Estimates for ideal, clean interfaces

surrogate r2SCAN+rVV10 predicts that a cubic Au(110)/orthorhombic K2S3(100) stack (remark: this method failed a lab check: work of separation) has a work of separation of 0.87 J/m^2. surrogate r2SCAN+rVV10 predicts that a cubic MgS(100)/cubic Si(110) stack has a work of separation of 0.7 J/m^2. surrogate r2SCAN+rVV10 predicts that P63/mmc Cd(0001) on Fd-3m La2Zr2O7(110) (remark: this method failed a lab check: work of separation) has a work of separation of 0.47 J/m^2. surrogate r2SCAN+rVV10 predicts that a tetragonal RuO2(100)/rhombohedral RbNdO2(10-14) stack (remark: this method failed a lab check: work of separation) has a work of separation of 1.26 J/m^2.